Surrogate-model predictions

4H-SiC (P63mc), Bi in place of one Si atom next to a F atom occupying a Si site | surrogate HSE06 (remark: shallow levels aren't counted) | +2/+1 charge-state transition energy above the VBM: 1.39 eV
alpha-quartz SiO2 (P3221), complex of the K_i defect and the Cu interstitial at nearest-neighbour separation | ML-HSE06 | binding energy for Cu_i(-1) + K_i(-1) → Cu_i–K_i(-2): 0.01 eV
bulk 2H-MoS2, P at a site normally held by S and the Sn_Mo substitutional defect on neighbouring sites | ML-HSE06 | charge-neutral pair binding energy: 0.31 eV
wurtzite ZnO, Mg atom occupying a Zn site beside a Ga atom occupying a Zn site | ML-HSE06 | binding energy at E_F = the valence band's top: -0.02 eV
β-Ga2O3, N at an O site paired with Sr in place of one Ga atom | ML-estimated HSE06 | energy gain upon N_O(+1) + Sr_Ga(-1) → N_O–Sr_Ga(0): 0.35 eV
wurtzite GaN, Te_N-O_i pair | estimated HSE06 (remark: shallow levels aren't counted) | transition level for +3/+1 relative to the VBM: 0.4 eV
polar orthorhombic HfO2, substitutional Br on the O site and Li substituting for Hf on neighbouring sites | estimated HSE06 (remark: shallow levels aren't counted) | transition level above valence band (+1/0): 1.12 eV
cubic In2O3, extra, interstitial oxygen atom beside magnesium at an indium site | estimated HSE06 (remark: shallow levels aren't counted) | 0/-1 level relative to the VBM: 1.71 eV
zinc-blende GaP (F-43m), As on P's site next to S on P's site | ML-estimated HSE06 | energy released by the reaction As_P(0) + S_P(+1) → As_P–S_P(+1): -0.02 eV
AlN (P63mc), Ge atom at an interstitial site in charge state -2, wurtzite | ML-predicted HSE06 | energy barrier for diffusion (excluding formation): 1.64 eV
monoclinic ZrO2 (P21/c), Ag substituting for Zr paired with a N atom occupying an O site | ML-HSE06 | charge-neutral pair binding energy: 3.96 eV
rock-salt TiN, vacancy-mediated Cd_N (V_N partner) | estimated r2SCAN | migration barrier: 3.32 eV
rutile TiO2 (P42/mnm), nearest-neighbour configuration of Sn on the Ti sublattice and Be at a site normally held by Ti | ML-HSE06 (remark: shallow levels aren't counted) | position of the 0/-2 level above the VBM: 0.7 eV
LiTaO3, Ge_int^0, rhombohedral | ML-predicted r2SCAN | long-range migration barrier: 0.77 eV
cubic diamond (C), interstitial Cu next to interstitial Li | ML-estimated HSE06 (remark: shallow levels aren't counted) | E_C − ε(+2/+1): 3.57 eV
h-BN, Zn on B's site next to interstitial F | ML-estimated HSE06 (remark: shallow levels aren't counted) | -1/-2 level relative to the VBM: 3.16 eV
α-Al2O3 (R-3c), Si substituting for Al immediately neighbouring one Ni atom in place of a host Al atom | surrogate HSE06 (remark: shallow levels aren't counted) | (-3/-4) level measured from the valence band maximum: 7.96 eV
zinc-blende ZnS (F-43m), Ti substituting for Zn with a vacant Zn site as its nearest neighbour | ML-estimated HSE06 (remark: shallow levels aren't counted) | ε(+2/0) − E_V: 0.21 eV
HfZrO4 (Pc), one O atom in an interstitial position next to substitutional Ga on the Hf site, an ordered alloy | surrogate HSE06 | binding energy of the pair in charge state -1: 0.44 eV
diamond cubic Si (Fd-3m), Na_i defect and substitutional N on the Si site on neighbouring sites | ML-estimated HSE06 | binding energy of the +1 complex: 0.31 eV
2H-WSe2, F interstitial and substitutional C on the Se site on neighbouring sites | surrogate HSE06 | binding energy for E_F pinned at mid-gap: 0.21 eV
β-Si3N4, complex of niobium in place of one silicon atom and zirconium replacing a silicon atom | surrogate HSE06 | stabilization energy of the pair in Nb_Si(+1) + Zr_Si(0) → Nb_Si–Zr_Si(+1): 0.22 eV
zircon-type ZrSiO4, C at an O site next to a K atom at an interstitial site | ML-predicted HSE06 (remark: shallow levels aren't counted) | transition level above valence band (0/-1): 3.41 eV
HfSiO4, As_int(+5), zircon-type | surrogate r2SCAN | rate-limiting migration barrier: 1.51 eV